Crystal	Method	Remark	Result
Al$_{0.75}$Ga$_{0.25}$As$_{0.6875}$P$_{0.3125}$/Hg$_{0.6875}$Zn$_{0.125}$Cd$_{0.1875}$S heterojunction, strained to In$_{0.28}$Al$_{0.72}$As (001)	ML-HSE06+SOC	this method failed a lab check	band offset VBM(Al$_{0.75}$Ga$_{0.25}$As$_{0.6875}$P$_{0.3125}$) − VBM(Hg$_{0.6875}$Zn$_{0.125}$Cd$_{0.1875}$S) 0.42 eV
InAs0.875P0.125/GaSb on InP(001)	ML-HSE06+SOC	this method failed a lab check	band offset VBM(InAs$_{0.875}$P$_{0.125}$) − VBM(GaSb) -0.75 eV
In$_{0.1875}$Ga$_{0.8125}$As$_{0.1875}$Sb$_{0.8125}$/In$_{0.5625}$Al$_{0.375}$Ga$_{0.0625}$As heterojunction, strained to InP (110)	ML-HSE06+SOC	this method failed a lab check	band offset VBM(In$_{0.1875}$Ga$_{0.8125}$As$_{0.1875}$Sb$_{0.8125}$) − VBM(In$_{0.5625}$Al$_{0.375}$Ga$_{0.0625}$As) 1.01 eV
In0.0625Al0.5Ga0.4375N/In0.125Ga0.875N on In0.25Al0.75N(0001)	ML-HSE06+SOC	this method failed a lab check	band offset VBM(In$_{0.0625}$Al$_{0.5}$Ga$_{0.4375}$N) − VBM(In$_{0.125}$Ga$_{0.875}$N) -0.38 eV